# Learned estimates of DFT results for known or invented materials (not simulated directly)

[ML-r2SCAN+rVV10] tetragonal AgYTe2(101) deposited on palmierite-type Ba3V2O8(0001), coincidence cell 3 (remark: this method failed a lab check): work of separation W_sep = 0.28 J m⁻²
[ML-r2SCAN+rVV10] cubic Rb2Se(110) deposited on trigonal GeO2(10-11) (remark: this method failed a lab check): work of separation W_sep = 1.17 J m⁻²
[ML-r2SCAN+rVV10] tetragonal Sn(101) deposited on orthorhombic Co2Si(100) (remark: this method failed a lab check): work of separation W_sep = 3.37 J m⁻²
[ML-r2SCAN+rVV10] cubic LaMg2(111) deposited on cubic InP(111)B (remark: this method failed a lab check): work of separation W_sep = 2.58 J m⁻²
[ML-r2SCAN+rVV10] hexagonal YCuO2(10-10) deposited on hexagonal La(0001) (remark: this method failed a lab check): work of separation W_sep = 1.91 J m⁻²
[ML-r2SCAN+rVV10] Pm-3m TiIr3(100) on Pnma Sb2S3(101) (remark: this method failed a lab check): work of separation W_sep = 2.94 J m⁻²
[ML-r2SCAN+rVV10] Pm-3m YPd3(100) on P63/mmc NiSb(10-10) (remark: this method failed a lab check): work of separation W_sep = 2.47 J m⁻²
[ML-r2SCAN+rVV10] grossite CaAl4O7(100) deposited on tetragonal K2PtCl4(100) (remark: this method failed a lab check): work of separation W_sep = 0.42 J m⁻²
[ML-r2SCAN+rVV10] Pnma Sr2Sn(001) on Pnma CuSbS2(001) (remark: this method failed a lab check): work of separation W_sep = 1.43 J m⁻²
[ML-r2SCAN+rVV10] I4/mmm In(110) on R-3m Bi(01-15) (remark: this method failed a lab check): work of separation W_sep = 0.74 J m⁻²
[ML-r2SCAN+rVV10] R-3m AgInO2(01-12) on Fm-3m Cu(111), fit 2 (remark: this method failed a lab check): work of separation W_sep = 1.71 J m⁻²
[ML-r2SCAN+rVV10] cubic PbTiO3(110) deposited on hexagonal HfB2(10-11) (remark: this method failed a lab check): work of separation W_sep = 2.25 J m⁻²
[ML-r2SCAN+rVV10] L10 MnPt(001) deposited on Ag2GeTe3(010) (Imm2) (remark: this method failed a lab check): work of separation W_sep = 1.92 J m⁻²
[ML-r2SCAN+rVV10] Fm-3m PbS(111) on Pm-3n Mo3Ga(110), fit 2 (remark: this method failed a lab check): work of separation W_sep = 2.82 J m⁻²
[ML-r2SCAN+rVV10] hexagonal Mg(10-10) deposited on cubic Nb3Ge(110) (remark: this method failed a lab check): work of separation W_sep = 2.72 J m⁻²
[ML-r2SCAN+rVV10] antifluorite Li2O(111) deposited on cubic InP(100) (remark: this method failed a lab check): work of separation W_sep = 0.71 J m⁻²